Values estimated by a neural network for known or invented materials (not simulated directly).

When Ca9Nb2O(CN2)N8 in P-1 is calculated with ML-DFT (r2SCAN), the hydrostatic bulk modulus is 91 GPa.

We ran ML-DFT (r2SCAN) on ScY4Rh5 in P4/mmm and found that its hydrostatic bulk modulus is 122 GPa.

When FeNbO₇Sr₃ in I4mm is calculated with ML-r2SCAN+U, the hydrostatic bulk modulus is 129 GPa.

We ran ML-DFT (r2SCAN) on Al₂CoGa₃Sr₃ in F4̄3m and found that its hydrostatic bulk modulus is 45 GPa.

We ran ML-DFT (r2SCAN) on ordered Ti₀.₅Hf₂.₅N₂ in C2/m and found that its hydrostatic bulk modulus is 214 GPa.

When AlPd₃Zr₂ in P3̄m1 is calculated with ML-DFT (r2SCAN), the hydrostatic bulk modulus is 153 GPa.

We ran ML-DFT (r2SCAN) on Ni₂Sc₂Te₃ in C2/m and found that its hydrostatic bulk modulus is 66 GPa.

When Co₈HfSbTa₂ in P3m1 is calculated with ML-DFT (r2SCAN), the hydrostatic bulk modulus is 189 GPa.

When In₄Te in Fdd2 is calculated with ML-DFT (r2SCAN), the hydrostatic bulk modulus is 33 GPa.

When Al₂BeSe₅Sr in P2₁ is calculated with ML-r2SCAN+rVV10, the hydrostatic bulk modulus is 40 GPa.

We ran ML-DFT (r2SCAN) on PtRh₃Zn₄ in I4/mmm and found that its hydrostatic bulk modulus is 199 GPa.

When Mn2Co2NiRhSn2 in P-4m2 is calculated with ML-DFT (r2SCAN), the hydrostatic bulk modulus is 163 GPa.

We ran ML-DFT (r2SCAN) on AlLi₄Mg₂Si in P4̄m2 and found that its hydrostatic bulk modulus is 42 GPa.

When Ca₃OSn in Imma is calculated with ML-r2SCAN+rVV10, the hydrostatic bulk modulus is 60 GPa.

We ran ML-r2SCAN+rVV10 on Ag₂BaGeSe₃Te in P1 and found that its hydrostatic bulk modulus is 32 GPa.

When CsEu₂O₄Tm in P1̄ is calculated with ML-DFT (r2SCAN), the hydrostatic bulk modulus is 71 GPa.

When C₂FeMn₂ in P4/mbm is calculated with ML-DFT (r2SCAN), the hydrostatic bulk modulus is 224 GPa.

We ran ML-DFT (r2SCAN) on InNi₄Zn₃ in R3̄m and found that its hydrostatic bulk modulus is 157 GPa.

We ran ML-DFT (r2SCAN) on CaPt₂Zn₂ in P4/mbm and found that its hydrostatic bulk modulus is 122 GPa.

We ran ML-DFT (r2SCAN) on In₇MgZr₂ in P4̄m2 and found that its hydrostatic bulk modulus is 71 GPa.

When HfMgRh₄Sc₂ in R3̄m is calculated with ML-DFT (r2SCAN), the hydrostatic bulk modulus is 158 GPa.

We ran ML-DFT (r2SCAN) on Ca₄MnSb₃Sr₂ in P2/m and found that its hydrostatic bulk modulus is 34 GPa.

When AlBa₂Sb₇Sn₄Zn in P1̄ is calculated with ML-r2SCAN+rVV10, the hydrostatic bulk modulus is 33 GPa.

When NiPtS₃Ti in P2₁/m is calculated with ML-DFT (r2SCAN), the hydrostatic bulk modulus is 61 GPa.